About these data: all values are estimated by a machine-learned model of the named method and are neither calculated nor measured. Some random noise has been added.

For an interface holding a sheet density of 8.2e14 N atoms per cm² between Co(0001) and molybdenum disilicide-type MoSi2(001) (remark: not checked against measurements), the relaxed interfacial work of separation expected from ML-predicted r2SCAN is 2.7 J/m².
The predicted relaxed work of separation (impurity left on the energetically preferred surface) for Ag(001) in contact with fluorite-type CoSi2(111) across an interface containing 0.50 ML of B (remark: this method has passed no lab check, and failed one on pairs that react), using ML-predicted r2SCAN+rVV10, is about 2.01 J/m2.
Question: For a film of Al(001) on TiO2(110) (rutile structure) with 12.5 C atoms per square nanometre at the interface (remark: this method failed a lab check: a work of adhesion's change between two substrates), what is the work of adhesion (energy per area to part the interface into relaxed surfaces, leaving the impurity where the energy is lower) in ML-predicted r2SCAN+rVV10? Answer: 1.35 J/m².
ML-predicted r2SCAN | the Ni(111)/rutile-type RuO2(100) interface with Cl at a dose of 9.0e14 cm^-2 (remark: not checked against measurements) | work of separation (relaxed, with the impurity staying on whichever surface gives the lower energy) | about 0.12 J/m2
The entry for the interface between CuAu(101) and Zr-ended ZrB2(0001) (aluminium diboride structure) containing 10.3 atoms/nm² of Cl (remark: not checked against measurements) records the ML-predicted r2SCAN relaxed separation work (lower of the values for leaving the impurity on the film or on the substrate) as about 0.0 J/m².
What does ML-predicted r2SCAN give for the relaxed separation work (lower of the values for leaving the impurity on the film or on the substrate) of the Ni(001)/Al2O3(11-20) (corundum structure) interface after the addition of an amount of H equivalent to 0.17 ML (remark: not checked against measurements)? 1.3 J/m².
